Predictions of a model fitted to DFT:

We ran ML-DFT (r2SCAN) on CeNi6Zn6 in P-3 and found that its formation energy is -0.3 eV per atom.
When amorphous Si0.66N0.23C0.08H0.03 (2.896 g/cc) is calculated with ML-r2SCAN+rVV10 (remark: a learned potential made the glass), the Young's modulus is 193 GPa.
We ran ML-DFT (r2SCAN) on Ca2Al3O6F in P-1, triclinic and found that its mean electron effective mass is 0.5 electron masses.
When GaC3N5 in Pm, monoclinic is calculated with ML-r2SCAN+rVV10, the shear modulus is 27 GPa.
When TiNb3Ir4 intermetallic in P4/mmm, tetragonal is calculated with ML-DFT (r2SCAN), the resistivity at 300 K is 19 μΩ cm.
We ran ML-r2SCAN+U on strontium yttrium iron oxide (Sr2YFe3O8) in C2/m, monoclinic and found that its predicted band gap is 2.3 eV.
When Mg2ZnGa9 intermetallic in P4/mmm, tetragonal is calculated with ML-DFT (r2SCAN), the plasma frequency is 8.9 eV.
When Ca3Hf2SiN2 in P4/mmm, tetragonal is calculated with ML-DFT (r2SCAN), the mean linear thermal expansion at 300 K is 10 ppm/K.
We ran ML-r2SCAN+rVV10 with HSE06 band edges on Ti2CCl2/1L BiOCl (remark: this method failed a lab check) and found that its electron barrier is 0.0 eV.
When cubic Ge(100)/orthorhombic Y3GaO6(110) is calculated with ML-r2SCAN+rVV10 (remark: this method failed a lab check), the work of separation is 1.1 J/m².
When SnBi3As3PdSe4 in Pm, monoclinic is calculated with ML-PBEsol + SOC, the resistivity at 300 K is 95 μΩ cm.
We ran ML-DFT (r2SCAN) on B3BiO3 in Pmn21 (at 300 K) and found that its isotopically pure lattice thermal conductivity is 20 W/(m K).
When Immm CsS(011) on Pm-3m BaSnO3(110) is calculated with ML-r2SCAN+rVV10 with HSE06 band edges, the valence offset (film less substrate) is 2.2 eV.
When Ba3Hf on amorphous Al2O3 is calculated with ML-DFT (r2SCAN) (remark: a learned potential made the glass), the unrelaxed work of separation is 2.5 J/m².
When Hf5Zr6ZnGe2Bi2Sb2 in P-62m is calculated with ML-DFT (PBEsol), the bulk modulus is 125 GPa.
We ran ML-DFT (r2SCAN) on a dilute Al impurity in Nb in Im-3m, cubic and found that its heat of solution from its element is -0.7 eV.
We ran ML-DFT (r2SCAN) on C7H5Br2NS in P21/c and found that its electronic permittivity by r2SCAN is 3.3.
When GeBi6O12 in R-3, rhombohedral is calculated with ML-hybrid DFT (HSE06), the predicted band gap is 0.0 eV.
We ran ML-DFT (r2SCAN) on a (3 1 1) slab of magnesium hafnium sulfide (MgHf2S4) in Fd-3m, cubic and found that its surface energy is 0.7 J/m².
When Rb2YSi2S7 in C2, monoclinic is calculated with ML-hybrid DFT (HSE06), the predicted band gap is 2.8 eV.
When the Hg0.3125Mg0.6875S0.3125Se0.6875/Al0.25In0.75P heterojunction, coherently strained to (001)-oriented InP is calculated with ML-HSE06 + SOC (remark: this method failed a lab check), the hole barrier from the first layer into the second is -0.7 eV.
We ran ML-r2SCAN with HSE06 band edges on the interface between Ta3Sn and c-BN(001) (remark: this method failed a lab check) and found that its electron barrier is 3.3 eV.
When FeSi-type PdGa(100)/cubic Ge(111) is calculated with ML-r2SCAN+rVV10 with HSE06 band edges (remark: this method failed a lab check), the electron barrier is 0.7 eV.
When crystalline HfMoC2 on amorphous SiO2 is calculated with ML-DFT (r2SCAN) (remark: a learned potential made the glass), the unrelaxed work of separation is 1.0 J/m².
When the β-Ga1.75In0.25O3/β-Ga1.5In0.5O3 heterojunction, coherently strained to (−201)-oriented β-Ga2O3 is calculated with an ML model of a dielectric-dependent hybrid + SOC (remark: this method failed a lab check), the hole barrier from the first layer into the second is -0.2 eV.
When the interface between WIr3 and ZnTe(110) is calculated with ML-DFT (r2SCAN), the interface energy is 1.7 J/m².
When the (130) surface of LaBiGa2O6 in Imm2 (from the bulk band edges) is calculated with ML-DFT (r2SCAN), the ionization potential is 6.3 eV.
When amorphous Sb28Se4Si5Te63 is calculated with ML-r2SCAN+rVV10 (remark: a learned potential made the glass), the formation energy is 0.0 eV/atom.
When Y2(SO4)3(10-14) surface in R-3, rhombohedral (from the bulk band edges) is calculated with ML-r2SCAN+U, the ionization potential is 8.0 eV.
We ran ML-r2SCAN+rVV10 on a (0 0 1) slab of calcium mercury zinc sulfide (CaHg2ZnS4) in I-42m, tetragonal and found that its ionization potential is 6.2 eV.
When cobalt tin bromide (Co2SnBr8) in C2/m, monoclinic is calculated with ML-r2SCAN+U+rVV10, the mean electron effective mass is 4 electron masses.
We ran ML-r2SCAN+rVV10 on francium potassium tin antimonide (FrKSn2Sb2) in P3m1, trigonal and found that its hole mass is 0.30 m_e.